A fitted model's guesses for known or invented materials

formula & symmetry & case & method & result \\
\hline
Tb2SiO4S & Pbcm & - & ML-r²SCAN shifted to the HSE06 gap & direct absorption at 589 nm 0.0 per μm \\
Na3 S4 Ta1 & P-42_1c, no. 114 & - & ML-r²SCAN+rVV10 and r²SCAN & electron polaron binding 93 meV \\
Pa3 Se6 Y1 & P2_1/m, no. 11 & - & ML-r²SCAN+rVV10 & lowest plasma frequency 0.48 eV \\
Np1 O6 Pb1 Sc1 & P4_2nm, no. 102 & - & ML-DFT-r2SCAN & hole mass (in the ab plane) 6.1 m_e \\
Ag1 Ge1 Pt6 & C2/m, no. 12 & - & ML-DFT-r2SCAN & interband ε2 (0.75 eV) 74 \\
Bi1 Cs2 F6 K1 & P-1, no. 2 & - & ML-r²SCAN+U & bulk over shear modulus 2.76 \\
Cr1 Li1 O6 Sb1 & P4_2nm, no. 102 & - & ML-r²SCAN+U & estimated gap slope with log volume -1.61 eV \\
Cd1 Sc3 & P4_2/mcm, no. 132 & - & ML-DFT-r2SCAN & states at Fermi level 0.78 per eV per atom \\
Cu4 Ge3 Pr2 Zn1 & C2/m, no. 12 & - & ML-DFT-r2SCAN & unscreened plasma energy of free electrons 4.31 eV \\
Ca3 Cr1 La3 O12 Sr1 & R3, no. 146 & - & ML-r²SCAN+U and HSE06 & total infrared intensity 19300 km/mol \\
O6 Sb1 Y1 Zn2 & R-3, no. 148 & at 300 K & ML-DFT-r2SCAN & median free path (heat carriers) 23.5 nm \\
C5H4Se2P3 & P2_1/c, no. 14 & - & ML-r²SCAN+rVV10 shifted to the HSE06 gap & direct absorption at 589 nm 0.0 per μm \\